compound & symmetry & functional & estimated E$_{gap}$ [eV] \\
\hline
TaCoSi & #62 & ML-DFT (r2SCAN) & 0.00 \\
Ba$_{15}$Ni$_7$GeW$_7$O$_{44}$ & #113 & ML-r²SCANh & 2.14 \\
FeOU & #51 & ML-r²SCAN+rVV10 & 0.00 \\
ScMn$_{14}$CuSnW$_3$ & #1 & ML-DFT (r2SCAN) & 0.00 \\